The following values are all machine-learning estimates of the named functional's results, rather than calculations or measurements. Some random noise has been added.

Density functional theory with ML-predicted HSE puts the binding energy of the complex (positive if bound) for neutral pair from neutral constituents for the complex formed by a S atom occupying an As lattice site and a H interstitial (S_As–H_i) in AsGa at about 0.7 eV.
With the ML-predicted r²SCAN functional, the energy of segregation (dopant at the optimal interface site minus dopant in the semiconductor) for the Ni_i defect at the junction of YCu$_5$ and Si(110) (remark: an idealized interface) works out to -1.5 eV.
Property: E$_{b}$ (neutral defects, positive if bound); system: a defect pair of Zn at an interstitial site and vanadium at an interstitial site in 2H-WSe$_{2}$; ML-predicted HSE value: 1.13 eV.
Note on a defect pair in 1L MoS$_2$ with one scandium atom in place of a host Mo atom next to tellurium at a site normally held by S: complex binding energy (sum of the two neutral formation energies minus that of the neutral pair) with ML-predicted HSE is 0.5 eV.
